Surrogate-model predictions

ML-predicted HSE06 gives migration of interstitial tantalum in GaP (space group F-43m) (zinc-blende, charge +4) a migration barrier of 2.14 eV.